# Surrogate-model predictions (not simulated directly)

[ML-DFT-r2SCAN] Ba3Ge3C (space group Pnma), Ba and Ge on each other's sites, charge: 0: defect formation energy E_form of a closely spaced antisite pair = 3.6 eV
[ML-DFT-PBEsol] (001)-oriented MoPt3Si4 surface (space group Pnma): E_surf = 1.9 J m-2